Estimates for ideal, clean interfaces

{"formula": "C49-type TiSi2(001)–La(111) interface", "xc": "estimated r2SCAN+rVV10", "remark": "this method has passed no lab check, and failed one on pairs that react", "work of separation (WoS) [J m⁻²]": 2.61}
{"formula": "LaPb3(111) on top of Si(111)", "xc": "estimated r2SCAN+rVV10", "remark": "this method failed a lab check: work of separation", "work of interfacial separation [J m⁻²]": 2}
{"formula": "TaO2(100) on top of InN(10-10)", "xc": "estimated r2SCAN+rVV10", "remark": "this method failed a lab check: work of separation", "work of interfacial separation [J m⁻²]": 1.72}
{"formula": "Rh(100) on top of t-ZrO2(100)", "xc": "estimated r2SCAN+rVV10", "remark": "this method failed a lab check: work of separation", "work of interfacial separation [J m⁻²]": 1.78}
{"formula": "Im-3m Nb(110) on P4mm BaTiO3(210)", "xc": "estimated r2SCAN+rVV10", "remark": "this method failed a lab check: work of separation", "work of interfacial separation [J m⁻²]": 2.29}
{"formula": "P3112 V6C5(0001) on Fddd TiGe2(010)", "xc": "estimated r2SCAN+rVV10", "work of interfacial separation [J m⁻²]": 4}
{"formula": "C49-type TiSi2(111)–Al(001) interface", "xc": "estimated r2SCAN+rVV10", "remark": "this method has passed no lab check, and failed one on pairs that react", "work of separation (WoS) [J m⁻²]": 1.9}
{"formula": "TiO(001) on top of LiPd(0001)", "xc": "estimated r2SCAN+rVV10", "work of interfacial separation [J m⁻²]": 2.61}
{"formula": "V3S(110) on top of ZrRu(110)", "xc": "estimated r2SCAN+rVV10", "work of interfacial separation [J m⁻²]": 3.49}
{"formula": "ZrTe3(001) on top of Lu2Ti2O7(110)", "xc": "estimated r2SCAN+rVV10", "remark": "this method failed a lab check: work of separation", "work of interfacial separation [J m⁻²]": 0.3}
{"formula": "Hf-terminated SrHfO3(010)–Ti(0001) interface", "xc": "estimated r2SCAN+rVV10", "remark": "this method failed a lab check: a work of adhesion's change between two substrates", "work of separation (WoS) [J m⁻²]": 2.35}
{"formula": "Cmcm Pd3Te2(010) on I-42d MgGeP2(110)", "xc": "estimated r2SCAN+rVV10", "remark": "this method failed a lab check: work of separation", "work of interfacial separation [J m⁻²]": 1.15}
{"formula": "SrAg5(0001) on top of TiAlN2(001) [rock salt (100)]", "xc": "estimated r2SCAN+rVV10", "work of interfacial separation [J m⁻²]": 1.62}
{"formula": "Ta2C(0001) on top of NbPd3(001)", "xc": "estimated r2SCAN+rVV10", "work of interfacial separation [J m⁻²]": 5.5}
{"formula": "Pm-3m VRh3(110) on Fm-3m HgPo(110)", "xc": "estimated r2SCAN+rVV10", "work of interfacial separation [J m⁻²]": 2.88}
{"formula": "YB4(100) on top of NaYS2(0001)", "xc": "estimated r2SCAN+rVV10", "remark": "this method failed a lab check: work of separation", "work of interfacial separation [J m⁻²]": 1.23}
{"formula": "TiSi2(001) (Fddd) on top of NbAs2(001)", "xc": "estimated r2SCAN+rVV10", "work of interfacial separation [J m⁻²]": 3.07}
{"formula": "body-centered cubic W(110) on top of KHgF3(110)", "xc": "estimated r2SCAN+rVV10", "remark": "this method failed a lab check: work of separation", "work of interfacial separation [J m⁻²]": 2.8}
{"formula": "NbAs(101) on top of Pt5Se4(001)", "xc": "estimated r2SCAN+rVV10", "work of interfacial separation [J m⁻²]": 1.56}
{"formula": "Ir(100) on top of W2C(010)", "xc": "estimated r2SCAN+rVV10", "work of interfacial separation [J m⁻²]": 5.98}
{"formula": "Fmmm Rb2P3(111) on Pm-3m SrTiO3(100)", "xc": "estimated r2SCAN+rVV10", "work of interfacial separation [J m⁻²]": 0.78}
{"formula": "HoHg(100) on top of LuNiSb(110)", "xc": "estimated r2SCAN+rVV10", "remark": "this method failed a lab check: work of separation", "work of interfacial separation [J m⁻²]": 2.37}
{"formula": "SiC(110) (F-43m) on top of GdAlO3(100)", "xc": "estimated r2SCAN+rVV10", "work of interfacial separation [J m⁻²]": 3.15}
{"formula": "LaNi2(110) on top of Nb2C(100)", "xc": "estimated r2SCAN+rVV10", "work of interfacial separation [J m⁻²]": 3.41}
{"formula": "NdTe(100) on top of MgTe(10-10)", "xc": "estimated r2SCAN+rVV10", "remark": "this method failed a lab check: work of separation", "work of interfacial separation [J m⁻²]": 0.5}
{"formula": "Ti5Se4(110) on top of SrAl4O7(100)", "xc": "estimated r2SCAN+rVV10", "remark": "this method failed a lab check: work of separation", "work of interfacial separation [J m⁻²]": 0.65}
{"formula": "F-43m LiAlSi(100) on Pnnm RuP2(101)", "xc": "estimated r2SCAN+rVV10", "work of interfacial separation [J m⁻²]": 2.63}
{"formula": "Na(110) on top of Rh(111)", "xc": "estimated r2SCAN+rVV10", "work of interfacial separation [J m⁻²]": 1.63}
{"formula": "NdPt2(100) on top of BaHI(001)", "xc": "estimated r2SCAN+rVV10", "remark": "this method failed a lab check: work of separation", "work of interfacial separation [J m⁻²]": 0.65}
{"formula": "P63/mmc Re(0001) on Fddd TiGe2(010)", "xc": "estimated r2SCAN+rVV10", "work of interfacial separation [J m⁻²]": 3.65}
{"formula": "WC-terminated W2C(110)–Au(111) interface", "xc": "estimated r2SCAN+rVV10", "remark": "this method has passed no lab check, and failed one on pairs that react", "work of separation (WoS) [J m⁻²]": 2.79}
{"formula": "I4/m Ti5Se4(100) on Pm-3m KMgH3(110)", "xc": "estimated r2SCAN+rVV10", "remark": "this method failed a lab check: work of separation", "work of interfacial separation [J m⁻²]": 0.78}